Surrogate-model predictions

Calculations on the complex formed by a Sr-on-Hf substitution and a Ni interstitial (Sr_Hf–Ni_i) in o-HfO2 (Pca2_1) with ML-HSE06 (remark: shallow levels aren't counted) yield a transition level above valence band (-3/-4) of 5.64 eV. Calculations on interstitial Co next to interstitial Cu in diamond cubic Si (Fd-3m) with surrogate HSE06 (remark: shallow levels aren't counted) yield a transition level above valence band (+1/0) of 0.74 eV. Calculations on the complex formed by an Al-on-Ti substitution and a Li-on-Ti substitution (Al_Ti–Li_Ti) in tetragonal SrTiO3 (I4/mcm) with ML-predicted HSE06 (remark: shallow levels aren't counted) yield a transition level above valence band (-2/-4) of 1.22 eV. With ML-HSE06, we obtain for interstitial N next to interstitial Na in alpha-quartz GeO2 (P3121) (remark: shallow levels aren't counted) a transition level above valence band (+1/0) of 2.39 eV. With surrogate HSE06, we obtain for the complex formed by a Nb-on-Ga substitution and the N self-interstitial (Nb_Ga–N_i) in wurtzite GaN (remark: shallow levels aren't counted) a transition level above valence band (0/-1) of 3.12 eV. Calculations on interstitial Cr next to interstitial Cu in θ-Al2O3 (C2/m) with ML-estimated HSE06 (remark: shallow levels aren't counted) yield a transition level above valence band (+3/+2) of 2.13 eV. With ML-estimated HSE06, we obtain for the complex formed by a Hf antisite on the Zr site and a Zn-on-Zr substitution (Hf_Zr–Zn_Zr) in HfZrO4 (Pc) (compositionally ordered alloy) (remark: shallow levels aren't counted) a transition level above valence band (+1/0) of 0.61 eV. With ML-estimated HSE06, we obtain for the complex formed by a Ge-on-Mg substitution and a Sc-on-Mg substitution (Ge_Mg–Sc_Mg) in rock-salt MgO (remark: shallow levels aren't counted) a transition level above valence band (+1/-1) of 5.53 eV. Calculations on the complex formed by a C-on-O substitution and a Si vacancy (C_O–V_Si) in α-quartz SiO2 with ML-predicted HSE06 (remark: shallow levels aren't counted) yield a transition level above valence band (0/-1) of 4.58 eV. With ML-predicted HSE06, we obtain for the complex formed by a Ca-on-Al substitution and a Na interstitial (Ca_Al–Na_i) in wurtzite AlN (remark: shallow levels aren't counted) a transition level above valence band (+2/+1) of 0.06 eV. With ML-HSE06, we obtain for the complex formed by a Te-on-O substitution and a Cr interstitial (Te_O–Cr_i) in A-La2O3 (remark: shallow levels aren't counted) a transition level above valence band (+5/+4) of 1.35 eV. With estimated HSE06, we obtain for Li on Y's site next to P on O's site in cubic Y2O3 (Ia-3) (remark: shallow levels aren't counted) a transition level above valence band (+1/-1) of 3.23 eV.